Machine-learning estimates for real and hypothetical materials (not first-principles results)

Calculations on Sn(110) (I4_1/amd) on ZrGe(010) (Pnma) with ML-r²SCAN+rVV10 (remark: this method failed a lab check) yield a work of separation of 1.77 J m⁻².
Calculations on the (P_Be + Be_P) defect complex in Be3P3Y (R-3) (charge: 0) with ML-r²SCAN+rVV10 yield a ΔE for site exchange of a nearby atom pair of 3.83 eV.
Calculations on InP(110) (F-43m)/Rh2S3(100) (Pbcn) with ML-r²SCAN+rVV10 with HSE06 band edges yield a VBO (InP − Rh2S3) of -0.26 eV.
With ML-r²SCAN+rVV10, we obtain for BiCa2Sb2 (P4/mbm) an E_f of -0.78 eV per atom.
Calculations on BaBiCl6Na (P312) with ML-r²SCAN+rVV10 yield a hole mass of 7.8 m₀.
Calculations on Sr(111) on YTaO4(−111) (M′-fergusonite structure) with ML-r²SCAN+rVV10 (remark: this method failed a lab check) yield a work of separation of 0.93 J m⁻².
With ML-r2SCAN, we obtain for Ag3Fe6Si2V4Zn5 (P4/mmm) a G of 50 GPa.
Calculations on CaCu2Ga2Mg (P-3m1) with ML-r2SCAN yield an estimated VBM–CBM gap of 0.00 eV.
With ML-r2SCAN, we obtain for Cl9DyIn4SSr2 (Pmmn) a hole mass of 0.91 m₀.
With ML-r²SCAN+rVV10, we obtain for Bi2Ca2CsRb (P4mm) a conduction-band effective mass of 0.199 m₀.
With an ML model of a dielectric-dependent hybrid + SOC, we obtain for the interface of YLuO3 with BiGaO3, coherently strained to (001)-oriented KSbO3 (remark: this method failed a lab check) a VBO (YLuO3 − BiGaO3) of -0.55 eV.
With ML-r²SCAN+rVV10, we obtain for glassy silicon lanthanum aluminum oxide (Si0.56La0.22Al0.22O1.78) (remark: a learned potential made the glass) an energy of formation ΔEf of -3.22 eV per atom.